These calculated values have been blurred a little, so none is exact

Formula; Symmetry; System; Method; Remark; Result
ordered Hf₀.₅Zr₀.₅O₂; Pc; Mg–Ti complex (MgHf–TiHf), an ordered alloy; approximate HSE06; "the host may rearrange around Mg_Hf–Ti_Hf(+2); the host may rearrange around Mg_Hf–Ti_Hf(+1)"; (2+/+) CTL below the CBM 4.95 eV
zircon-type HfSiO₄; -; P–Ti complex (PSi–TiHf); approximate HSE06; -; association energy (> 0 is attractive) for (P_Si–Ti_Hf)⁺ formed from P_Si⁺ + Ti_Hf⁰ 0.31 eV
beta-Si3N4; P63/m; vacancy of N next to interstitial H; approximate HSE06; the host may rearrange around v_N–H_i(0); association energy (> 0 is attractive) for EF = Ev + Eg/2 2.51 eV
m-HfO₂; -; Sc–Ti complex (ScHf–TiHf); approximate HSE06; -; association energy (> 0 is attractive) for (Sc_Hf–Ti_Hf)²⁻ formed from Sc_Hf⁻ + Ti_Hf⁻ -0.35 eV
zinc blende GaP; -; Ru interstitial migration, q = 0, unpaired electrons: 2; approximate r2SCAN; -; migration energy (Em) for three-dimensional transport 0.68 eV
monoclinic ZrO₂; P2₁/c; Hf–Mg complex (HfZr–MgZr); approximate HSE06; -; association energy (> 0 is attractive) for (Hf_Zr–Mg_Zr)⁰ formed from Hf_Zr⁰ + Mg_Zr⁰ 0.41 eV
rock salt ZrN; -; vacancy-assisted diffusion of substitutional S on N sites; approximate r2SCAN; -; migration energy (Em) for three-dimensional transport 3.68 eV
wurtzite GaN; P63mc; Fe on Ga's site next to interstitial N; approximate HSE06; -; association energy (> 0 is attractive) for (Fe_Ga–Nᵢ)⁻ formed from Fe_Ga⁰ + Nᵢ⁻ 1.38 eV